formula; method; remark; ideal work of separation [J/m²]
two-layer LiBrO₂ slab; ML-r2SCAN+rVV10; this method failed a lab check; 0.321
two-layer Ta₂CuSe₄ slab; ML-r2SCAN+rVV10; this method failed a lab check; 0.390
two-layer GeTe₂ slab; ML-r2SCAN+rVV10; this method failed a lab check; 0.334
two-layer ZrNbS₄ slab; ML-r2SCAN+rVV10; this method failed a lab check; 0.328
bilayer NiS; ML-r2SCAN+rVV10; this method failed a lab check; 0.454
two-layer PbF₄ slab; ML-r2SCAN+rVV10; this method failed a lab check; 0.437
bilayer TlSe; ML-r2SCAN+rVV10; this method failed a lab check; 0.350
two-layer ReO₃F slab; ML-r2SCAN+rVV10; this method failed a lab check; 0.289
two-layer NbNiTe₅ slab; ML-r2SCAN+rVV10; this method failed a lab check; 0.351
two-layer ScPSe₄ slab; ML-r2SCAN+rVV10; this method failed a lab check; 0.249
two-layer TaPd₂Te₃ slab; ML-r2SCAN+rVV10; this method failed a lab check; 0.367
two-layer CoTe slab; ML-r2SCAN+rVV10; this method failed a lab check; 0.368